Surrogate-model predictions for real and hypothetical materials (not calculations):

| formula | space group | functional | electronic permittivity |
|---|---|---|---|
| InAl7Sb8 | F-43m | ML-r2SCAN meta-GGA | 11 |